Surrogate-model predictions for materials that may not exist (not calculations)

Calculations on NbGe2 on a ZnTe(001) substrate with ML-r²SCAN yield an interface energy of 1.2 J/m².
With ML-r2SCAN+rVV10, we obtain for the CuInO2(11-20)/BaTe3(100) interface (remark: this method failed a lab check) a work of separation of 0.8 J/m².
Calculations on Y6CuP2Rh3 in Pm with ML-r²SCAN yield a bulk modulus of 93 GPa.
Calculations on amorphous germanium scandium oxide (Sc/(Ge+Sc) = 0.06) with ML-r²SCAN (remark: a learned potential made the glass) yield a formation energy of -2.2 eV/atom.